Estimated by a model fitted to DFT

According to surrogate r2SCAN, Mg migration by the interstitial mechanism in SiC (space group F-43m) (3C, charge +2) has a migration barrier of 2.54 eV. At the ML-HSE06 level, Lu on Hf's site next to Sr on Hf's site in HfO2 (space group Pca21) shows a pair binding energy for Lu(Hf)^0 + Sr(Hf)^+ ⇌ (Lu(Hf)–Sr(Hf))^+ (isolated defects minus complex) of 0.41 eV. According to ML-HSE06, an Al(Zn)-Be(Zn) pair in zinc-blende ZnSe has a pair binding energy for neutral pair from neutral constituents (isolated defects minus complex) of 0.07 eV. At the surrogate HSE06 level, a Cl(O)-Cu(i) pair in quartz-type germanium(IV) oxide shows a pair binding energy for neutral pair from neutral constituents (isolated defects minus complex) of 2.48 eV. At the estimated HSE06 level, Al on Si's site next to Cd on Si's site in alpha-quartz SiO2 (space group P3221) (remark: shallow levels aren't counted) shows a double acceptor level (2-/-) above E_v of 2.92 eV. According to surrogate HSE06, Pd on Si's site next to Pt on Si's site in diamond cubic Si (space group Fd-3m) has a pair binding energy for Pd(Si)^+ + Pt(Si)^+ ⇌ (Pd(Si)–Pt(Si))^2+ (isolated defects minus complex) of 0.8 eV. At the ML-estimated HSE06 level, a Zn(In)-Cr(i) pair in bixbyite diindium trioxide shows a pair binding energy for Zn(In)^0 + Cr(i)^3+ ⇌ (Zn(In)–Cr(i))^3+ (isolated defects minus complex) of 1.42 eV. At the estimated HSE06 level, a Ta(Al)-N(i) pair in wurtzite aluminium nitride (space group P6_3mc) shows a pair binding energy for Fermi energy at mid-gap (isolated defects minus complex) of 2.47 eV. At the ML-estimated HSE06 level, Cl on N's site next to Ti on B's site in h-BN (space group P63/mmc) shows a pair binding energy for Cl(N)^0 + Ti(B)^0 ⇌ (Cl(N)–Ti(B))^0 (isolated defects minus complex) of 2.02 eV. At the ML-predicted HSE06 level, an Al(Y)-P(O) pair in cubic yttrium sesquioxide (remark: shallow levels aren't counted) shows an acceptor level (-/0) above E_v of 2.92 eV. At the ML-predicted HSE06 level, a La(Ga)-H(i) pair in zinc-blende gallium monoarsenide (remark: shallow levels aren't counted) shows a transition level (-/+) above E_v of 0.94 eV. According to ML-estimated r2SCAN, Pd(i) migration in WS2 (tungsten(IV) sulfide) (space group P6_3/mmc) (bulk 2H, q=0) has a migration barrier of 1.03 eV.